Approximate values from a learned model for real and hypothetical materials

Ca15 O31 Ti7 [Pc], (001) facet by ML-r²SCAN → ionization energy 4.20 eV
H11AuC5IN3O5 [P-1], (103) facet by ML-r²SCAN → ionization energy 6.22 eV
Ba1 Ge1 O3 [P-1], (001) facet by ML-r²SCAN → ionization energy 5.41 eV
Hg5 S6 Zn1 [P31m], (10-10) facet by ML-r²SCAN → ionization energy 5.79 eV
Cu2SnSeS2 [Cmc21], (100) surface by ML-r2SCAN+rVV10 → ionization energy 4.98 eV
Ba9 Ca16 O25 S14 Se2 Zr8 [I4/mmm], (101) facet by ML-r²SCAN → ionization energy 4.19 eV
hexagonal ErGaO3, (11-20) facet by ML-r²SCAN (remark: 4f levels left out) → ionization energy 6.25 eV
In5 Li3 N6 [Cm], (010) facet by ML-r²SCAN → ionization energy 4.65 eV
Be3 Cu2 S4 [P-4m2], (112) facet by ML-r2SCAN+rVV10 → ionization energy 5.40 eV
Mg2 S4 Ti1 [Cmmm], (133) facet by ML-r²SCAN → ionization energy 6.09 eV
Ga1 H1 O7 P2 [P2_1/c], (001) facet by ML-r2SCAN+rVV10 → ionization energy 8.51 eV
ordered K0.75Na0.25GaO2 [P2_1/c], (110) facet by ML-r²SCAN → ionization energy 4.32 eV